ML-r²SCAN gives ordered Sn$_{1.2}$Ge$_{1.8}$N$_{4}$ (Pma2) an orientation-averaged linear expansion coefficient α(300 K) of 2.6 ×10⁻⁶ K⁻¹.
ML-r²SCAN, quasi-harmonic to first order predicts that SnGeTe6Rh8 (P63/mmc) has a r²SCAN orientation-averaged coefficient of linear thermal expansion at 300 K of 11.7 ×10⁻⁶ K⁻¹.
ML-r²SCAN predicts that HS$_{2}$IO$_{8}$ (P2$_{1}$/c) has an orientation-averaged linear expansion coefficient α(300 K) of 24.6 ×10⁻⁶ K⁻¹.
ML-r²SCAN gives MgCoGe2 (Cmcm) an orientation-averaged linear expansion coefficient α(300 K) of 13.8 ×10⁻⁶ K⁻¹.
ML-r²SCAN gives Na$_{2}$La$_{6}$Sc$_{2}$WO$_{16}$ (R$\bar{3}$) an orientation-averaged linear expansion coefficient α(300 K) of 10.3 ×10⁻⁶ K⁻¹.
ML-r²SCAN+rVV10 gives Cd$_{32}$Te$_{21}$Se$_{8}$S$_{3}$ (C2) an orientation-averaged linear expansion coefficient α(300 K) of 4.5 ×10⁻⁶ K⁻¹.
ML-r²SCAN, quasi-harmonic to first order gives Ge$_{3}$N$_{4}$ (Cmcm) a r²SCAN orientation-averaged coefficient of linear thermal expansion at 300 K of 4.4 ×10⁻⁶ K⁻¹.
ML-r²SCAN, quasi-harmonic to first order gives Mn$_{4}$GaAlC$_{2}$ (C2/m) a r²SCAN orientation-averaged coefficient of linear thermal expansion at 300 K of 10.9 ×10⁻⁶ K⁻¹.
ML-r²SCAN+U gives BaV$_{4}$S$_{9}$ (P1) an orientation-averaged linear expansion coefficient α(300 K) of 14.0 ×10⁻⁶ K⁻¹.
ML-r²SCAN predicts that Sc3GaC2 (P63/mmc) has an orientation-averaged linear expansion coefficient α(300 K) of 9.4 ×10⁻⁶ K⁻¹.
ML-r²SCAN, quasi-harmonic to first order predicts that In$_{2}$Fe$_{6}$TeS$_{9}$O$_{8}$ (P2$_{1}$/c) has a r²SCAN orientation-averaged coefficient of linear thermal expansion at 300 K of 11.1 ×10⁻⁶ K⁻¹.
ML-r²SCAN predicts that Ni$_{2}$TiZn (Fm$\bar{3}$m) has an orientation-averaged linear expansion coefficient α(300 K) of 11.9 ×10⁻⁶ K⁻¹.
ML-r²SCAN gives YNiIn (P$\bar{6}$2m) an orientation-averaged linear expansion coefficient α(300 K) of 13.3 ×10⁻⁶ K⁻¹.
ML-r²SCAN gives Au$_{5}$Ge$_{2}$As$_{3}$ (I4/mmm) an orientation-averaged linear expansion coefficient α(300 K) of 15.9 ×10⁻⁶ K⁻¹.
ML-r²SCAN gives Zr$_{7}$Cd$_{2}$Hg$_{2}$Ge$_{7}$O$_{32}$ (P$\bar{1}$) an orientation-averaged linear expansion coefficient α(300 K) of 5.1 ×10⁻⁶ K⁻¹.
ML-r²SCAN predicts that ScNiSb (F$\bar{4}$3m) has an orientation-averaged linear expansion coefficient α(300 K) of 10.2 ×10⁻⁶ K⁻¹.
ML-r²SCAN, quasi-harmonic to first order predicts that HfRh$_{3}$ (Pm$\bar{3}$m) has a r²SCAN orientation-averaged coefficient of linear thermal expansion at 300 K of 8.3 ×10⁻⁶ K⁻¹.
ML-r²SCAN gives YThC3Se (C2/m) an orientation-averaged linear expansion coefficient α(300 K) of 8.8 ×10⁻⁶ K⁻¹.
ML-r²SCAN, quasi-harmonic to first order predicts that BaRu$_{2}$H$_{6}$ (P4$_{1}$2$_{1}$2) has a r²SCAN orientation-averaged coefficient of linear thermal expansion at 300 K of 13.2 ×10⁻⁶ K⁻¹.
ML-r²SCAN, quasi-harmonic to first order gives ZnGe$_{3}$Sb$_{2}$As$_{4}$ (I$\bar{4}$2d) a r²SCAN orientation-averaged coefficient of linear thermal expansion at 300 K of 7.4 ×10⁻⁶ K⁻¹.
ML-r²SCAN, quasi-harmonic to first order gives Nb$_{4}$C$_{3}$Sb$_{2}$ (P$\bar{3}$m1) a r²SCAN orientation-averaged coefficient of linear thermal expansion at 300 K of 9.4 ×10⁻⁶ K⁻¹.
ML-r²SCAN predicts that InC$_{2}$ (P$\bar{3}$) has an orientation-averaged linear expansion coefficient α(300 K) of 11.3 ×10⁻⁶ K⁻¹.
ML-r²SCAN, quasi-harmonic to first order predicts that AuNi$_{5}$ (P6/mmm) has a r²SCAN orientation-averaged coefficient of linear thermal expansion at 300 K of 12.8 ×10⁻⁶ K⁻¹.
ML-r²SCAN predicts that PbZn$_{4}$SnO$_{4}$ (P1) has an orientation-averaged linear expansion coefficient α(300 K) of 6.6 ×10⁻⁶ K⁻¹.